Surrogate-model predictions

Ta4AlC3(0001)/AuSn4(010) interface by ML-predicted r2SCAN+rVV10 → work of separation 2.99 J/m²
hexagonal Co(0001)/BaMg2As2(0001) interface by ML-predicted r2SCAN+rVV10 (remark: this method failed a lab check: work of separation) → work of separation 1.45 J/m²
AlAs(100)/SrMg2Sb2(0001) interface by ML-predicted r2SCAN+rVV10 → work of separation 1.11 J/m²
PrHg(110)/KHoS2(0001) interface by ML-predicted r2SCAN+rVV10 (remark: this method failed a lab check: work of separation) → work of separation 0.24 J/m²
Pm-3m HfIr3(100) on Fm-3m NdSb(100) by ML-predicted r2SCAN+rVV10 → work of separation 3.25 J/m²
CoSi2(111)/PdHg(110) interface by ML-predicted r2SCAN+rVV10 → work of separation 2.23 J/m²
R-3m KHoS2(10-14) on Fm-3m ThO2(110) by ML-predicted r2SCAN+rVV10 → work of separation 1.19 J/m²
NiSb2(010)/SiO2(001) [P41212] interface by ML-predicted r2SCAN+rVV10 (remark: this method failed a lab check: work of separation) → work of separation 0.95 J/m²
Pm-3n V3Sb(110) on I4/m Nb5Se4(110) by ML-predicted r2SCAN+rVV10 → work of separation 3 J/m²
Be(10-11)/PdTe2(0001) interface by ML-predicted r2SCAN+rVV10 → work of separation 1.23 J/m²
ZnAl2S4(100)/B(01-12) interface by ML-predicted r2SCAN+rVV10 → work of separation 2.9 J/m²
Y(0001) on a LiTaO3(10−10) substrate by ML-predicted r2SCAN+rVV10 (remark: this method failed a lab check: a work of adhesion's change between two substrates) → work of separation 2.07 J/m²
Fm-3m CaO(100) on I4/mmm Sr2ZnN2(110) by ML-predicted r2SCAN+rVV10 → work of separation 0.58 J/m²
Ni2B(110)/InPS4(100) interface by ML-predicted r2SCAN+rVV10 (remark: this method failed a lab check: work of separation) → work of separation 1.98 J/m²
Pnma Co2Si(100) on Fm-3m Cs2PtCl6(100) by ML-predicted r2SCAN+rVV10 (remark: this method failed a lab check: work of separation) → work of separation 0.64 J/m²
RbLuS2(0001)/BaO2H2(001) interface by ML-predicted r2SCAN+rVV10 → work of separation 0.49 J/m²
ZrSiSe(001)/Y2BiO2(101) interface by ML-predicted r2SCAN+rVV10 → work of separation 0.84 J/m²
Fm-3m YN(100) on Pa-3 MgTe2(100) by ML-predicted r2SCAN+rVV10 → work of separation 0.55 J/m²
Hf5Al3N(0001)/AlB2-type YSi2(11-20) interface by ML-predicted r2SCAN+rVV10 → work of separation 3.09 J/m²
Cu(110)/Sr3GeO(100) interface by ML-predicted r2SCAN+rVV10 (remark: this method failed a lab check: work of separation) → work of separation 1.46 J/m²
Fe(110) on a CaO(110) substrate by ML-predicted r2SCAN+rVV10 (remark: this method failed a lab check: a work of adhesion's change between two substrates) → work of separation 1.78 J/m²
TiSi2(010) [Fddd]/Na3P(0001) interface by ML-predicted r2SCAN+rVV10 (remark: this method failed a lab check: work of separation) → work of separation 1.27 J/m²
RbF(100)/ε-GaSe(0001) interface by ML-predicted r2SCAN+rVV10 → work of separation 0.17 J/m²
CaAg(001)/BaSrTi2O6(100) [perovskite (110)] interface by ML-predicted r2SCAN+rVV10 (remark: this method failed a lab check: work of separation) → work of separation 1.63 J/m²